Machine-learning estimates, not calculations

| compound | functional | interfacial work of separation [J m⁻²] |
|---|---|---|
| cubic Cu (100)/tetragonal NbRu (101) junction | ML-predicted r2SCAN+rVV10 | 4 |